Surrogate-model predictions

Formula  Functional  Remark  Work per unit area to separate the interface into two free surfaces [J/m²]
P63/mmc Ho(10-10) on P3121 B2O3(01-11)  ML-r2SCAN+rVV10  this method failed a lab check: work of separation  1.33
orthorhombic Cr3C2(001) on a tetragonal SrMoO4(001) substrate  ML-r2SCAN+rVV10  this method failed a lab check: work of separation  2
Fddd TiSi2(010) on Pm-3m BaNbO3(100)  ML-r2SCAN+rVV10  -  1.94
orthorhombic Ti3B4(001) on a trigonal IrGe4(10-10) substrate  ML-r2SCAN+rVV10  -  2.93
I4/mcm Ir3Si(101) on Pm-3m TbMg(100)  ML-r2SCAN+rVV10  -  4.27
hexagonal NbAu2(10-10) on a rhombohedral KErS2(10-14) substrate  ML-r2SCAN+rVV10  this method failed a lab check: work of separation  1.65
orthorhombic IrGe(011) on a hexagonal ZrNi3(10-10) substrate  ML-r2SCAN+rVV10  -  3.53
hexagonal MgB2(10-10) on a monoclinic Sr2B2O5(001) substrate  ML-r2SCAN+rVV10  this method failed a lab check: work of separation  1.48